Estimates for ideal, clean interfaces

Within ML-predicted r2SCAN+rVV10, CdCN2 (01-12) (R-3m) on a SrMg2As2 (10-11) (P-3m1) substrate is found to have an interface separation energy of 0.8 J/m2.

Within ML-predicted r2SCAN+rVV10, I4/mcm Mo2B(001) on Pnma SrNbO3(010) is found to have an interface separation energy of 4.35 J/m2.